* Cd1 Hg4 Te5 in I-4m2, neutral Cd vacancy (V_Cd), Cd-rich: ML-r2SCAN+rVV10 E_f 2.03 eV